compound & symmetry & method & volume-specific absorption cross-section σ_abs/V of a small sphere in H₂O (400–700 nm) [μm²/μm³] \\
\hline
YbAg4Ga8 & I4/mmm, No. 139 & ML-r²SCAN & 9.1 \\
Ti2Co2LiZn5 & P4/mbm, No. 127 & ML-r²SCAN & 13.8 \\
NbRh3B & Pm-3m, No. 221 & ML-r²SCAN & 7.49 \\
Zr2Al7Zn21Ga2 & Amm2, No. 38 & ML-r²SCAN & 7.59 \\
Ca2Ni3Si2 & C2/m & ML-r²SCAN & 21.7 \\
ordered Ba0.5Sr0.5Ga & Pmc2_1, No. 26 & ML-r²SCAN & 20.3 \\
Ba3Ta2Ga6Si3NiPd3 & Pmm2, No. 25 & ML-r²SCAN & 15.7 \\
FeCo2Cu & P4/nmm, No. 129 & ML-r²SCAN & 15.0 \\
Au8Zn2Si & Imm2 & ML-r²SCAN & 18.9 \\
GeLiAs & P-62m & ML-r²SCAN & 7.79 \\
CoGaB2Te & P4/mmm, No. 123 & ML-r²SCAN & 10.1 \\
MgNiAlN & P4/nmm, No. 129 & ML-r²SCAN & 21.4 \\
LaCoPd & P-6m2 & ML-r²SCAN & 13.0 \\
GdPdZn & Pnma, No. 62 & ML-r²SCAN & 20.8 \\
La2Nb2Cu4Pt7 & Imm2, No. 44 & ML-r²SCAN & 12.1 \\
SeSnPd2 & Cmmm, No. 65 & ML-r2SCAN+rVV10 & 19.2 \\